These calculated values have been blurred a little, so none is exact

Formula & Space group & Case & Functional & Remark & Pairing energy (neutral pair from neutral constituents, > 0 is attractive) [eV] \\
\hline
monoclinic HfO2 & P21/c & Ba on Hf's site next to Si on Hf's site & approximate HSE06 & the host may rearrange around Ba_Hf–Si_Hf(0); the host may rearrange around Ba_Hf(0) & 2.07 \\